Machine-learning estimates, not calculations

The Cu-on-W substitution immediately neighbouring interstitial Co in 2H-WS2 (P63/mmc) was studied in ML-estimated HSE06, where its binding energy (positive if they attract) (Cu_W(-1) + Co_i(+1) → Cu_W–Co_i(0)) equals 0.99 eV.
Ag occupying one Ga site with interstitial N as its nearest neighbour in β-Ga2O3 was studied in ML-predicted HSE06, where its binding energy (positive if they attract) (between neutral defects) equals 2.59 eV.